In place of calculations or measurements, all entries below give a machine-learned model's estimate of what the named method would yield. Some random noise has been added.

As for an indium dopant on a zirconium site paired with a cobalt dopant on a zirconium site (InZr–CoZr) in baddeleyite (ZrO2), the E_bind (positive if bound) for neutral pair from neutral constituents with estimated HSE06 hybrid DFT comes out at 0.9 eV.
Estimated Eb (energy cost of separating the pair) for neutral pair from neutral constituents for the chlorine-vacancy pair (ClO–VSi) in hafnon (HfSiO4) (estimated HSE06 hybrid DFT): about 7.4 eV.
Note that the estimated HSE06 hybrid DFT complex binding energy (neutral defects, positive if bound) for As on N's site next to Ge on Ga's site in wurtzite GaN (P63mc) is about 0.6 eV.
[estimated HSE06 hybrid DFT] The binding energy of the complex (neutral pair from neutral constituents, positive if bound) for a Nb_{i}-Bi_{O} pair in cuprite Cu2O is 1.34 eV.
Question: For the (In_La + Bi_O) complex in hexagonal lanthanum sesquioxide, what is the pair binding energy (positive if bound) for neutral pair from neutral constituents in estimated HSE06 hybrid DFT? Answer: 1.7 eV.
